ML-r²SCAN gives the (100) surface of Sn₂Sr₂Ba₃N₆ [#15] an IP of 2.2 eV.
ML-r2SCAN+rVV10 gives Nb(110) on antifluorite-type Li₂O(110) (remark: this method failed a lab check) a W_sep of 1.6 J/m².